Estimated by a model fitted to DFT

At the surrogate r2SCAN+rVV10 level, Cmcm ZrSi2(001) on Pnma LaRhO3(110) (remark: this method failed a lab check: work of separation) shows a work per unit area to separate the interface into two free surfaces of 2.84 J m⁻².
According to surrogate r2SCAN+rVV10, Be(0001) on BaF2(111) (fluorite structure) (remark: this method failed a lab check: a work of adhesion's change between two substrates) has a reversible work per unit area to separate the interface into two free surfaces of 0.56 J m⁻².
At the surrogate r2SCAN+rVV10 level, I4/mmm In(001) on Pm-3m Sc3InN(110) shows a work per unit area to separate the interface into two free surfaces of 1.78 J m⁻².
At the surrogate r2SCAN+rVV10 level, I-42d AgInSe2(101) on Imma Ca3GeO(121) shows a work per unit area to separate the interface into two free surfaces of 1.42 J m⁻².